| Compound | Space group | System | Functional | Result |
|---|---|---|---|---|
| BaP3 | C2/m | at 300 K | ML-r²SCAN | kL (no isotope scattering) 2.7 W/(m·K) |
| monoclinic PbSeO4 | - | 300 K | ML-r²SCAN | kL (no isotope scattering) 0.8 W/(m·K) |
| SnGeSi2 | I-42d | 300 K | ML-r²SCAN | kL (no isotope scattering) 70 W/(m·K) |
| NaPtRhO4 | R3m | 300 K | ML-r²SCAN | kL (no isotope scattering) 32 W/(m·K) |
| CuAg12GeMo4O20 | C2/m | 300 K | ML-r2SCAN+U | kL (no isotope scattering) 1.2 W/(m·K) |
| Sr3GeSb2O6 | P-3m1 | 300 K | ML-r2SCAN+U | kL (no isotope scattering) 3.1 W/(m·K) |
| Ba4VB15O22F14 | Cmc2_1 | 300 K | ML-r²SCAN | kL (no isotope scattering) 0.9 W/(m·K) |
| Ag2CdSiTe3Se | Cm | - | ML-r2SCAN+rVV10 | average LTC at 300 K excluding isotope scattering, from r2SCAN Boltzmann transport calculations 0.6 W/(m·K) |
| K4Ag2AsP | Amm2 | temperature: 300 | ML-r2SCAN+rVV10 | average LTC at 300 K excluding isotope scattering, from r2SCAN Boltzmann transport calculations 1.2 W/(m·K) |
| ZnSO4 | Pmn21 | at 300 K | ML-r2SCAN+U | kL (no isotope scattering) 2.3 W/(m·K) |
| Ba5MgTi2S10 | R-3m | temperature: 300 | ML-r²SCAN | average LTC at 300 K excluding isotope scattering, from r2SCAN Boltzmann transport calculations 1.2 W/(m·K) |
| Ag2HgSiSe2S2 | C2 | temperature: 300 | ML-r2SCAN+D4 | average LTC at 300 K excluding isotope scattering, from r2SCAN Boltzmann transport calculations 0.31 W/(m·K) |
| Hg3MoW2S12 | P-1 | temperature: 300 | ML-r2SCAN+D4 | average LTC at 300 K excluding isotope scattering, from r2SCAN Boltzmann transport calculations 1.0 W/(m·K) |
| Nb3Sb2Te5 | P42/mnm | - | ML-r²SCAN | average LTC at 300 K excluding isotope scattering, from r2SCAN Boltzmann transport calculations 9 W/(m·K) |
| La8GaAl7O24 | Pm-3m | 300 K | ML-r²SCAN | kL (no isotope scattering) 7 W/(m·K) |
| MgCrP2O7 | P-1 | 300 K | ML-r2SCAN+U | kL (no isotope scattering) 5 W/(m·K) |